Compound  Theory  Remark  Energy of formation per atom [eV atom⁻¹]
amorphous Sb15Ga8Te29Se48  ML-r²SCAN+D3  a learned potential made the glass  -0.14
a-Sb$_{52}$S$_{31}$Ga$_{17}$  ML-r²SCAN+D3  a learned potential made the glass  -0.23
a-SiO$_2$-Sc$_2$O$_3$ (molar ratio 88.3:11.7)  ML-r²SCAN  a learned potential made the glass  -3.05
a-S$_{69}$Te$_{16}$Au$_{15}$  ML-r²SCAN+D3  a learned potential made the glass  -0.05
a-SiO$_2$–Ta$_2$O$_5$–La$_2$O$_3$ (61.1 mol% SiO$_2$, 25.7 mol% Ta$_2$O$_5$, 13.2 mol% La$_2$O$_3$)  ML-r²SCAN  a learned potential made the glass  -3.10
a-Se$_{66}$Ge$_{20}$Sb$_{14}$  ML-r²SCAN+D3  a learned potential made the glass  -0.18
a-Se$_{44}$Te$_{34}$Ga$_{22}$  ML-r²SCAN+D3  a learned potential made the glass  -0.25
amorphous Si57Al35Sr8 oxynitride with 30% N  ML-r²SCAN  a learned potential made the glass  -2.40
a-Al$_{0.62}$Si$_{0.38}$O$_{0.86}$N$_{0.55}$  ML-r²SCAN  a learned potential made the glass  -2.25
a-Ta$_2$O$_5$–Al$_2$O$_3$–SiO$_2$ (32 mol% Ta$_2$O$_5$, 28 mol% Al$_2$O$_3$, 40 mol% SiO$_2$)  ML-r²SCAN  a learned potential made the glass  -2.98
amorphous Ge16Ga15Te69  ML-r²SCAN+D3  a learned potential made the glass  -0.06
amorphous Se52Ta48 oxynitride with 12% N  ML-r²SCAN  a learned potential made the glass  -2.10
a-Al$_2$O$_3$–SiO$_2$ (46 mol% Al$_2$O$_3$, 54 mol% SiO$_2$)  ML-r²SCAN  a learned potential made the glass  -3.03
a-Y$_2$O$_3$–La$_2$O$_3$–Al$_2$O$_3$–SiO$_2$ (35.6 mol% Y$_2$O$_3$, 30.8 mol% La$_2$O$_3$, 26 mol% Al$_2$O$_3$, 7.7 mol% SiO$_2$)  ML-r²SCAN  a learned potential made the glass  -3.47
a-Si$_{0.62}$Al$_{0.31}$Y$_{0.07}$O$_{0.91}$N$_{0.6}$  ML-r²SCAN  a learned potential made the glass  -2.22
amorphous As57Sc43 oxynitride with 10% N  ML-r²SCAN  a learned potential made the glass  -2.46
amorphous As50Al33Y12Sr5 oxide  ML-r²SCAN  a learned potential made the glass  -2.61
a-Si$_{0.98}$Al$_{0.02}$O$_{1.42}$N$_{0.38}$  ML-r²SCAN  a learned potential made the glass  -2.44
amorphous Ge58As8Si7Se27  ML-r²SCAN+D3  a learned potential made the glass  -0.05
a-Si$_{0.92}$Ti$_{0.08}$O$_{1.38}$N$_{0.41}$  ML-r²SCAN  a learned potential made the glass  -2.42
amorphous As8S65Se27  ML-r²SCAN+D3  a learned potential made the glass  0.05
amorphous S56La44 oxynitride with 13% N  ML-r²SCAN  a learned potential made the glass  -2.65
a-SiO$_2$-Al$_2$O$_3$ (molar ratio 91.3:8.7)  ML-r²SCAN  a learned potential made the glass  -2.93
a-SiO$_2$–La$_2$O$_3$–Al$_2$O$_3$ (62.1 mol% SiO$_2$, 22.8 mol% La$_2$O$_3$, 15.2 mol% Al$_2$O$_3$)  ML-r²SCAN  a learned potential made the glass  -3.27
a-Ga$_2$O$_3$–TiO$_2$ (41.8 mol% Ga$_2$O$_3$, 58.2 mol% TiO$_2$)  ML-r²SCAN  a learned potential made the glass  -2.56
a-As$_{44}$Se$_{34}$Sb$_{22}$  ML-r²SCAN+D3  a learned potential made the glass  0.00
a-MgO–SiO$_2$–Sc$_2$O$_3$ (54.6 mol% MgO, 42.3 mol% SiO$_2$, 3.1 mol% Sc$_2$O$_3$)  ML-r²SCAN  a learned potential made the glass  -2.98
a-S$_{35}$As$_{33}$Ge$_{27}$Se$_5$  ML-r²SCAN+D3  a learned potential made the glass  -0.08
amorphous Ge73Y21Ho6 oxynitride with 36% N  ML-r²SCAN  a learned potential made the glass  -1.88
amorphous Al59V22Y19 oxynitride with 30% N  ML-r²SCAN  a learned potential made the glass  -2.56
a-S$_{60}$As$_{23}$Ge$_{17}$  ML-r²SCAN+D3  a learned potential made the glass  -0.16
a-As$_{75}$S$_{25}$  ML-r²SCAN+D3  a learned potential made the glass  0.04